Learned estimates of DFT results (not calculations).

Ni4Pd (I4/mmm, #139) by ML-DFT-r2SCAN -> intrinsic resistivity at 300 K 3.1 μΩ·cm
GaAlTeO6 (P321, #150) by ML-DFT-HSE06 -> predicted Eg 4.3 eV
BaAs8O21 (P-1, #2) by ML-DFT-r2SCAN -> mh* 7 m_e
Mg2SnSiAs4 (I-4, #82) by ML-r2SCANh (remark: without LO-TO splitting) -> maximum zone-center phonon frequency (no LO-TO splitting) 377 1/cm
Sr2HfTiO6 (I-4, #82), Cl_O center, in the growth that favours it most by ML-r2SCAN with HSE06 band edges (remark: further charges may be stable) -> defect formation energy with EF halfway between the VBM and CBM 0.5 eV
largely disordered CuTi electrode on a-HfO2, interfacial oxygen 2 nm⁻² by ML-DFT-r2SCAN (remark: a learned potential made the glass; this method failed a lab check) -> effective gate work function φm,eff 3.8 eV
GaAsSeS3 (P21, #4) by ML-DFT-r2SCAN -> static relative permittivity 8
Sc2NiPd5 (Pbam, #55) by ML-DFT-r2SCAN -> intrinsic resistivity at 300 K 12 μΩ·cm
Ho6InO8 (P-1, #2) by ML-r2SCAN+U -> shear elastic modulus 52 GPa
junction between In0.3125Ga0.6875As0.5P0.5 and aluminum antimonide on InP(110) by ML-HSE06 + SOC (remark: this method failed a lab check) -> valence band offset Ev(In0.3125Ga0.6875As0.5P0.5) − Ev(AlSb) -0.6 eV
SrReN3 (C2/c, #15) by ML-DFT-r2SCAN -> average electron effective mass 3 m_e
melt-quenched amorphous W61Ni17Ti12Al10 by ML-DFT-r2SCAN (remark: a learned potential made the glass) -> energy of formation from the elements 0.2 eV atom⁻¹
Y2BeC2 (I4/mmm) by ML-r2SCAN+rVV10 -> shear elastic modulus 55 GPa
Ba22Sr7TaSbS34 (P-1) by ML-DFT-r2SCAN -> high-frequency dielectric constant ε∞ 4.7
Co/Si0.5625Ge0.34375Sn0.09375 on InP(001) by ML-HSE06 + SOC (remark: this method failed a lab check) -> valence band offset Ev(Co) − Ev(Si0.5625Ge0.34375Sn0.09375) -0.4 eV
PdPtSb2 (Pnnm, #58) by ML-DFT-r2SCAN -> bulk modulus B 127 GPa
Rb2IrAgH6 (P-3m1, #164) by ML-DFT-r2SCAN -> mh* 7 m_e
amorphous SiO2–HfO2 dielectric stack incorporating a layer of Ba–Pm–O with cation fractions of 50% Ba and 50% Pm by ML-DFT-r2SCAN (remark: a learned potential made the glass; this method failed a lab check; the HfO2 is largely crystalline) -> Vth shift -1.02 V
(20-23)-oriented BaCoN surface (P63/mmc, #194) by ML-DFT-r2SCAN -> r2SCAN-calculated fluorine adsorption energy ΔE_F -2.6 eV
BaAuZn3 (I4mm, #107) by ML-DFT-r2SCAN -> plasma energy 4.8 eV
LaFeTeO6 (P-31c) by ML-r2SCAN+U and HSE06 -> high-frequency dielectric constant ε∞ 3.9
amorphous Ge31Ga8As7Se54 by ML-DFT-r2SCAN (remark: a learned potential made the glass) -> low-frequency dielectric constant 14
hafnium digermanide on α-Ga2O3(0001) by ML-r2SCAN with HSE06 band edges (remark: this method failed a lab check) -> electron barrier height 0.3 eV
PtP2S6 (C2) by ML-DFT-HSE06 -> predicted Eg 1.9 eV
CaAg2GeSe4 (I-42m, #121), Va_Se center, in the growth that favours it most by ML-r2SCAN with HSE06 band edges (remark: further charges may be stable) -> defect formation energy with EF halfway between the VBM and CBM 1.5 eV
AgBr (P63mc), (10-11) surface by ML-DFT-r2SCAN -> surface energy per unit area 0.1 J/m^2
Ag2BiO4 (P43) by ML-DFT-r2SCAN -> predicted Eg 0.1 eV
Zr10Ge7 (P-31m, #162) by ML-DFT-r2SCAN -> intrinsic resistivity at 300 K 64 μΩ·cm
ScCu2Ga on In2AsP(110) by ML-DFT-r2SCAN -> interfacial energy -0.1 J/m^2
BaRaS2O6 (P21/m, #11) by ML-r2SCAN+rVV10, without spin-orbit coupling, averaged at 300 K, over all directions -> direction-averaged hole mass 4 m_e
Cu2CdSiTe4(001)/copper gallium diselenide (101) stack by ML-r2SCAN+rVV10 with HSE06 band edges -> valence band offset Ev(Cu2CdSiTe4) − Ev(CuGaSe2) 0.5 eV
Sc3CoC4 on β-Ga2O3(-201) by ML-r2SCAN with HSE06 band edges (remark: this method failed a lab check) -> electron barrier height -0.3 eV